Properties predicted by machine learning for possibly hypothetical materials (not simulated directly).

Crystal  Space group  Theory  ω$_p$ [eV]
BaLa$_5$Ga$_3$  Cmc2$_1$  ML-DFT (r2SCAN)  1.5
YZrCo$_2$  P4/mmm  ML-DFT (r2SCAN)  4.2